amorphous Si55Zr45 oxide | ML-r²SCAN+rVV10 (remark: a learned potential made the glass) | Young's modulus 83 GPa
In–Ga–Al–O glass (30 at.% In, 7.2 at.% Ga, 2.8 at.% Al and 60 at.% O) | ML-r²SCAN+rVV10 (remark: a learned potential made the glass) | formation energy -1.92 eV/atom
GeSbTeS glass (atomic ratio Ge:Sb:Te:S = 62:4:22:12) | ML-r²SCAN with HSE06's shift (remark: a learned potential made the glass; this method failed a lab check) | predicted Tauc gap 0.35 eV
Y-Ho-Zr-Co compound YHoZrCo in P4/mbm, (110) facet | an ML model of the study of adsorption in HSE06 (starting from r²SCAN's structures) | adsorption energy of O by HSE06 -3.29 eV
trigonal Li2CeN2(0001)/hexagonal Li3P(10-10) stack, fit 2 | ML-r²SCAN+rVV10 (remark: this method failed a lab check) | work of separation 0.90 J/m²
Sc2OInN in P4/mmm | ML-DFT (r2SCAN) | plasma frequency 4.18 eV
Fe-Cu-Cr compound Fe2CuCr in Cmcm | ML-DFT (r2SCAN) | bulk modulus 139 GPa
K2VMo7S16 in P1 | ML-DFT (r2SCAN) | energy of formation -1.02 eV per atom
praseodymium bismuth telluride Pr5Bi4Te in I4/m | ML-DFT (r2SCAN) | energy of formation -1.36 eV per atom
amorphous Al51Ba25Si24 oxide | ML-r²SCAN+rVV10 (remark: a learned potential made the glass) | formation energy -3.22 eV/atom
amorphous Pb54Ta46 oxide | ML-r²SCAN+rVV10 (remark: a learned potential made the glass) | formation energy -2.36 eV/atom
niobium sulfide NbS4 in C2/c, substitutional chlorine on the sulfur site, in the growth that favours it most | ML-r²SCAN+rVV10 with HSE06 band edges (remark: further charges may be stable) | formation energy with Fermi level in mid gap 0.59 eV
Zr-Rh-Cu compound Zr4Rh3Cu in I-42d | ML-DFT (r2SCAN) | plasma frequency 3.37 eV
Y2MoN3 in Pm, neutral N vacancy, N-rich | ML-DFT (r2SCAN) | defect formation energy 2.32 eV
L12 Ni3Si(100)/tetragonal Si3Ge(110) [diamond structure (100)] | ML-r²SCAN+rVV10 with HSE06 band edges (remark: this method failed a lab check) | electron barrier 0.45 eV
AsTeSe glass (atomic ratio As:Te:Se = 16:81:3) | ML-hybrid DFT (HSE06) (remark: a learned potential made the glass) | predicted gap without tail states 1.18 eV
GePTeSe glass (atomic ratio Ge:P:Te:Se = 37:5:36:22) | ML-r²SCAN+rVV10 (remark: a learned potential made the glass) | Young's modulus 23.4 GPa
lanthanum zinc silicide La3Zn3Si in Imm2 | ML-DFT (r2SCAN) | shear modulus 24.1 GPa
Ti19Se20 in P1, (100) surface | ML-DFT (r2SCAN) | work function 3.99 eV
crystalline IrLuN2 deposited on a-ZrO2, with 4.5 O/nm² at the interface | ML-DFT (r2SCAN) (remark: a learned potential made the glass) | unrelaxed work of separation 4.38 J/m²
AgMg(110) deposited on ZrO2(001) (tetragonal zirconia structure) | ML-r²SCAN+rVV10 (remark: this method failed a lab check) | work of separation 1.14 J/m²
Al0.5Ga0.5Sb/In0.75Al0.25As on GaP0.1875Sb0.8125(001) | ML-HSE06 + spin-orbit coupling (remark: this method failed a lab check) | electron barrier from the first layer into the second -0.90 eV
MgSeO4 in Cmcm, (112) surface | ML-r²SCAN+rVV10 | surface energy 0.71 J/m²
double-layer NaB(OH)4 | ML-r²SCAN+rVV10 (remark: this method failed a lab check) | work of separation 0.563 J/m²